- C2Dy2Pd (space group P-3m1), (10-10) slab: ML-RPBE E_ads(C) from RPBE 2.30 eV
- Al3HgTi2 (space group R-3), (0001) slab: ML-r2SCAN r²SCAN adsorption energy of O -1.70 eV
- Zr4Sc5N6 (space group R-3m), (0001) surface: ML-r2SCAN r²SCAN adsorption energy of N -3.03 eV
- CaO4Y2 (space group Fd-3m), (3 1 1) slab: an ML model of the study of adsorption in HSE06+D4 (starting from r2SCAN's structures) ΔE_F* (HSE06+D4) -1.21 eV
- Ag5BiK (space group I-4m2), (1 1 0) slab: ML-RPBE E_ads(H) from RPBE 0.08 eV
- ZrTa5C6 (space group C2/m), (11-3) surface: ML-RPBE RPBE-calculated adsorption energy E_ads for OH -0.74 eV
- LaLi2Pt3 (space group P6/mmm), (0001) slab: ML-RPBE E_ads(O) from RPBE -0.68 eV
- AlBe15Co2Ni9 (space group R-3m), (11-23) slab: an ML model of the study of adsorption in HSE06+D4 (starting from r2SCAN's structures) ΔE_H* (HSE06+D4) -0.97 eV
- Bi3Sc4Te (space group R-3m), (10-110) slab: ML-r2SCAN r²SCAN adsorption energy of O -1.34 eV
- Co7InNiTa2 (space group F-43m), (1 0 0) slab: an ML model of the study of adsorption in HSE06+D4 (starting from r2SCAN's structures) E_ads of OH (HSE06+D4) -1.47 eV
- Cu3Ge5In2Ni8Sc (space group Pm), (0 1 1) slab: an ML model of the study of adsorption in HSE06 (starting from r2SCAN's structures) hydrogen adsorption energy calculated with the HSE06 hybrid functional -0.71 eV
- Hf3MnIr2 (space group Cmmm), (010) surface: ML-RPBE E_ads(H) from RPBE -0.68 eV
- LaPd6Se8Y (space group Pm-3), (2 1 1) slab: an ML model of the study of adsorption in HSE06+D4 (starting from r2SCAN's structures) ΔE_O* (HSE06+D4) 0.81 eV
- C4Hf3Ta (space group Pm-3m), (1 0 0) slab: an ML model of the study of adsorption in HSE06 (starting from r2SCAN's structures) hydrogen adsorption energy calculated with the HSE06 hybrid functional -0.29 eV
- Ca3BC17 (space group Amm2), (113) surface: ML-r2SCAN r²SCAN adsorption energy of H -0.81 eV
- Hf15SiO32 (space group Im-3m), (110) surface: an ML model of the study of adsorption in HSE06+D4 (starting from r2SCAN's structures) E_ads of H2O (HSE06+D4) -1.33 eV
- CGe2V4 (space group Pmma), (1 0 0) slab: ML-RPBE E_ads(N) from RPBE -1.13 eV
- CuGa4In4Pt7Te8 (space group I4/mmm), (1 0 1) slab: ML-RPBE RPBE-calculated adsorption energy E_ads for HCOO -0.99 eV
- GeS3Sc2 (space group P-3m1), (0001) slab: ML-RPBE E_ads(S) from RPBE 0.49 eV
- RuNi3Sb4 (space group P-3m1), (10-13) surface: ML-RPBE E_ads(H) from RPBE -0.19 eV
- AlTa3W2 (space group P-1), (1 1 -1) slab: ML-RPBE E_ads(Cl) from RPBE -1.99 eV
- AgFe3Zn2 (space group P-3m1), (0001) slab: ML-BEEF-vdW, on RPBE's structures BEEF-vdW oxygen adsorption energy E_ads 0.61 eV
- BPt3Y (space group P4mm), (1 1 1) slab: ML-RPBE E_ads(H) from RPBE -0.42 eV
- Mn5PdS8 (space group F-43m), (1 0 0) slab: ML-RPBE E_ads(C) from RPBE 3.87 eV